ML estimates for materials that may not exist (not calculations):

When the (111) surface of SrIr3 (space group Pm-3m) is calculated with ML-r2SCAN, the WF is 3.1 eV.

When Na2PtSe2 (space group Immm) is calculated with ML-r²SCAN+rVV10, the predicted energy gap is 1.0 eV.

When SrInGe4N7 (space group P63mc) is calculated with ML-DD-RSH-CAM with spin-orbit coupling, the predicted energy gap is 3.3 eV.

When TlPuVS6 (space group C2) is calculated with ML-r²SCAN+U, the formation energy is -0.9 eV per atom.

When the Al0.3125Ga0.6875As0.5P0.5/InxGa1−xP (x = 0.8125) heterojunction, (001) orientation, at the in-plane lattice constant of GaAs is calculated with ML-HSE06 + spin-orbit coupling (remark: this method failed a lab check), the CBO (In0.8125Ga0.1875P relative to Al0.3125Ga0.6875As0.5P0.5) is -0.3 eV.

We ran ML-r²SCAN+rVV10 on LaOCl (001) (matlockite type) covered by Pt3Sn (111) (remark: this method failed a lab check) and found that its work of separation W_sep is 0.4 J/m^2.

We ran ML-RPBE on a (0001)-oriented surface of Ti2Zn4Fe3Rh3 (space group R3) and found that its ΔE_ads(NH2) at the RPBE level is -0.3 eV.

We ran ML-r²SCAN+rVV10 on Pd2Si (0001) on top of BaCa2As2 (0001) [P-3m1] (remark: this method failed a lab check) and found that its work of separation W_sep is 1.6 J/m^2.